- Hf1 La2 S4 Se1 (Pnma): ML-r2SCAN+rVV10 formation enthalpy -2.25 eV/atom
- Bi1 K3 O6 Y2 (C2/m): ML-r2SCANh formation enthalpy -2.49 eV/atom
- Ca3 Ge1 P3 Ru6 Si5 Sr2 (C2/m): ML-DFT-r2SCAN formation enthalpy -0.85 eV/atom
- Al3 Cu1 Sc5 (P63/mcm): ML-DFT-r2SCAN formation enthalpy -0.37 eV/atom
- Ir4 Ni5 Os15 Si10 Zn6 (Cm): ML-DFT-r2SCAN formation enthalpy -0.24 eV/atom
- Ta7Ti24WN8 (R3): ML-DFT-r2SCAN formation enthalpy -0.82 eV/atom
- B1 In1 Sn1 (Cmcm): ML-DFT-r2SCAN formation enthalpy 0.17 eV/atom
- KTP-type KGeO(PO4): ML-DFT-HSE06 formation enthalpy -2.11 eV/atom
- Ca2 Mn1 O7 V1 (Cm): ML-r2SCAN+U formation enthalpy -2.57 eV/atom
- Ag4 Pt3 (R-3m): ML-DFT-r2SCAN formation enthalpy -0.04 eV/atom
- AuCH5OBr3 (P1): ML-r2SCAN+rVV10 formation enthalpy -0.43 eV/atom
- Al1 Ba1 Ca1 O6 Ta1 (C2): ML-DFT-r2SCAN formation enthalpy -3.30 eV/atom
- Au2 Ir1 Mn3 (P4/mmm): ML-DFT-r2SCAN formation enthalpy -0.37 eV/atom
- Bi1 Sc5 Se4 (C2/m): ML-r2SCAN+rVV10 formation enthalpy -1.61 eV/atom
- Gd1 La2 Mo1 O6 (P21/c): ML-DFT-HSE06 formation enthalpy -3.13 eV/atom
- B1 O5 Sc1 Sr2 (C2): ML-DFT-r2SCAN formation enthalpy -3.28 eV/atom
- Mg8RhZn2 (C2/m): ML-DFT-r2SCAN formation enthalpy -0.14 eV/atom
- S4 Th1 (P4/mcc): ML-r2SCAN+rVV10 formation enthalpy -1.37 eV/atom
- C12H12Eu2O16 (P-1): ML-r2SCAN+rVV10 formation enthalpy -1.15 eV/atom
- Al3 Ca5 Pt5 Sr4 (Cmcm): ML-DFT-r2SCAN formation enthalpy -0.78 eV/atom
- Al4 Pd3 Sn8 Te12 (C2/m): ML-r2SCAN+rVV10 formation enthalpy -0.36 eV/atom
- B4 Cr1 U1 (Pbam): ML-DFT-r2SCAN formation enthalpy -0.58 eV/atom
- In8SnGeBi4Te2 (P-6m2): ML-r2SCAN+rVV10 formation enthalpy -0.08 eV/atom
- Cd3 Pd21 S8 Se3 (Pc): ML-r2SCAN+rVV10 formation enthalpy -0.37 eV/atom